Within ML-HSE06 + spin-orbit coupling, the InP/InxAl1−xAs (x = 0.75) interface, strained to AlAs0.125Sb0.875 (001) (remark: this method failed a lab check) is found to have a CBO (In0.75Al0.25As relative to InP) of -0.13 eV.
Within ML-DFT-r2SCAN, HfSn(PO4)2 (C2/m, monoclinic) is found to have an effective mass of a hole (m*_h) of 3.3 m_e.
Within ML-DFT-r2SCAN, the (110) surface of HfSc2Ti2AlGe6 (Cmmm) is found to have a specific surface energy of 1.37 J/m^2.
NbMoC (Fdd2, orthorhombic) was studied in ML-DFT-r2SCAN, where its orientation-averaged linear expansion coefficient α(300 K) equals 4.9 ×10⁻⁶ K⁻¹.
Within ML-r2SCAN+rVV10, R-3m Ti5Al2C3(0001) on F-43m BN(111)B, fit 3 (remark: this method failed a lab check) is found to have a separation work of 4.83 J/m^2.
Within ML-r2SCAN+rVV10, amorphous Al49Si37Ba14 oxide (remark: a learned potential made the glass) is found to have a mass density of 3.12 g/cm^3.
The Y–Sc exchange defect in YScZn3Cu3Pd5 (I4/m, tetragonal) (charge: 0) was studied in ML-DFT-r2SCAN, where its defect formation energy E_form of a closely spaced antisite pair equals 0.07 eV.
glassy Y16.1Si12.4La9O62.5 was studied in ML-DFT-HSE06 (remark: a learned potential made the glass), where its estimated E_gap (incl. tail states) equals 5.49 eV.
A neutral Fe vacancy in CaFeHfSb2(PO4)6 (R3, rhombohedral) (Fe-rich) was studied in ML-DFT-r2SCAN, where its ΔE_f equals 5.93 eV.
TiZnAg5BiSb (Pmmn, orthorhombic) was studied in ML-DFT-r2SCAN, where its plasma energy ħω_p equals 3.40 eV.
Na4HgB2Se2S (P4mm, tetragonal) was studied in ML-r2SCAN+rVV10, where its estimated band-gap energy equals 0.81 eV.
Within ML-DFT-HSE06, glassy Si–Mg–O–N (29.5 at.% Si, 10.9 at.% Mg, 39.4 at.% O and 20.3 at.% N) (remark: a learned potential made the glass) is found to have an estimated E_gap (incl. tail states) of 4.38 eV.
AuSbF6 (Ia-3, cubic) was studied in ML-DFT-r2SCAN, where its effective mass of a hole (m*_h) equals 10.2 m_e.
Within ML-DFT-r2SCAN, the (11-20) surface of Li2HfN2 (R-3m) is found to have a valence band maximum below the vacuum level of 3.74 eV.
Within ML-DFT-r2SCAN, the Ti3SnC(110) surface (Pm-3m, cubic) is found to have a specific surface energy of 2.16 J/m^2.
Within ML-r2SCAN+rVV10, a neutral S vacancy in Ca6ZrS8 (Fm-3m) (S-rich) is found to have a ΔE_f of 5.14 eV.
Within ML-DFT-HSE06, Cs2HfSe3 (C2/m, monoclinic) is found to have an estimated band-gap energy of 2.59 eV.
BeGa2SiN4 (I-42m) was studied in ML-DFT-r2SCAN, where its orientation-averaged linear expansion coefficient α(300 K) equals 3.8 ×10⁻⁶ K⁻¹.
Within ML-r2SCAN with HSE06's shift, amorphous Si63Cu37 oxynitride with 50% N (remark: a learned potential made the glass; this method failed a lab check) is found to have an estimated optical band gap (Tauc) of 3.80 eV.
Mg2HfO4 (P63/m, hexagonal) was studied in ML-r2SCAN, quasi-harmonic to first order, where its direction-averaged linear expansion coefficient α_L(300 K) computed with the r2SCAN functional equals 3.6 ×10⁻⁶ K⁻¹.
Zn11SiTe8Se4 (P1, triclinic) was studied in ML-DFT-HSE06, where its estimated band-gap energy equals 1.49 eV.
Mn2FeNiF12 (I41/amd, tetragonal) was studied in ML-r2SCAN+U, where its electron effective mass m* equals 1.74 m_e.
PrPaAlAgO6 (Fmmm) was studied in ML-DFT-r2SCAN (remark: without LO-TO splitting), where its highest Γ-point phonon frequency equals 777 cm^-1.
TiFeRuAl (F-43m, cubic) was studied in ML-DFT-r2SCAN (remark: without LO-TO splitting), where its highest Γ-point phonon frequency equals 337 cm^-1.
Within ML-DFT-r2SCAN, the (010) surface of YFe2AsN (Cmcm) is found to have a WF of 3.71 eV.
Within ML-DFT-r2SCAN, Nb3TcAsP2Pt2 (P4/mbm, tetragonal) is found to have an estimated band-gap energy of 0.00 eV.
Within ML-r2SCAN with HSE06's shift, glassy GeAsTeSe (atomic ratio Ge:As:Te:Se = 29:44:19:8) (remark: a learned potential made the glass; this method failed a lab check) is found to have an estimated optical band gap (Tauc) of 0.60 eV.
the ZnBeSe2(110) surface (I-42d, tetragonal) was studied in ML-r2SCAN+rVV10, where its valence band maximum below the vacuum level equals 6.16 eV.
Within ML-r2SCAN+rVV10, glassy TiGePSe (atomic ratio Ti:Ge:P:Se = 13:12:4:71) (remark: a learned potential made the glass) is found to have a formation energy relative to the pure elements of -0.36 eV per atom.
Within ML-r2SCAN+rVV10 with HSE06 band edges, a Ta2Te3(20-1) (C2/m)/ZnTe(110) (F-43m) stack (remark: this method failed a lab check) is found to have an electron injection barrier of 1.42 eV.
the SrCu4O3(001) surface (Pbcn, orthorhombic) was studied in ML-DFT-r2SCAN, where its valence band maximum below the vacuum level equals 3.96 eV.
the InN/InxGa1−xAs (x = 0.25) interface, strained to GaN (10−10) was studied in ML-HSE06 + spin-orbit coupling (remark: this method failed a lab check), where its CBO (In0.25Ga0.75As relative to InN) equals 0.67 eV.